{"compound": "BMo2Pt6Rh8", "space_group": "P4/mmm", "method": "ML-r2SCAN+rVV10", "modulus of rigidity (G) [GPa]": 115}
{"compound": "Sr2CoS3O9", "space_group": "P-1", "method": "ML-r2SCAN+U and HSE06", "total (electronic + ionic) dielectric constant": 8}
{"compound": "Th3HfN4", "space_group": "Cmmm", "method": "ML-r2SCAN meta-GGA", "K0 [GPa]": 205}
{"compound": "Pd(001) on HfO2(−111) (baddeleyite structure)", "method": "ML-r2SCAN+rVV10", "remark": "this method failed a lab check", "work of separation W_sep [J/m2]": 1.4}
{"compound": "BiIOS", "space_group": "C2/m", "method": "ML-r2SCAN meta-GGA", "estimated band-gap energy [eV]": 1.6}
{"compound": "TaC(100)/1L antimonene", "method": "ML-r2SCAN+rVV10", "energy per unit area to separate the interface into unrelaxed slabs [J/m2]": 0.9}
{"compound": "VScO2", "space_group": "P2/c", "system": "(11-1) slab", "method": "ML-r2SCAN meta-GGA", "ionisation energy [eV]": 2.4}
{"compound": "bcc gold", "system": "antimony dissolved at low concentration", "method": "ML-r2SCAN meta-GGA", "solution enthalpy referenced to the pure solute element [eV]": 0.6}
{"compound": "amorphous Si0.53Y0.35Ti0.12OxNy (N/(N+O) = 0.17)", "method": "ML-r2SCAN meta-GGA", "remark": "a learned potential made the glass", "energy of formation [eV/atom]": -2.9}
{"compound": "TiFe8", "space_group": "R-3", "system": "(2-1-13) surface", "method": "ML-r2SCAN meta-GGA", "WF [eV]": 4.4}
{"compound": "Ni3P(110) (I-4) on a SrTiO3(110) (Pm-3m) substrate", "method": "ML-r2SCAN+rVV10", "remark": "this method failed a lab check", "work of separation W_sep [J/m2]": 1.1}
{"compound": "Ba3Ir2O9", "space_group": "R-3c", "method": "ML-r2SCAN meta-GGA", "modulus of rigidity (G) [GPa]": 32}
{"compound": "TiN(110)/1L GaS", "method": "ML-r2SCAN+rVV10", "energy per unit area to separate the interface into unrelaxed slabs [J/m2]": 1.9}
{"compound": "AlPb gate on amorphous ZrO2, with 7 O/nm² at the interface", "method": "ML-r2SCAN meta-GGA", "remark": "a learned potential made the glass", "work per unit area to separate the interface without relaxation [J/m2]": 3.4}
{"compound": "interface of Si0.875Sn0.125 with Hg0.1875Zn0.5625Mg0.25S (substrate: Ge(110))", "method": "ML-HSE06 + spin-orbit coupling", "remark": "this method failed a lab check", "conduction band offset (second layer relative to the first layer) [eV]": 0.0}
{"compound": "AlFeSe3", "space_group": "Cc", "method": "ML-r2SCAN meta-GGA", "modulus of rigidity (G) [GPa]": 16}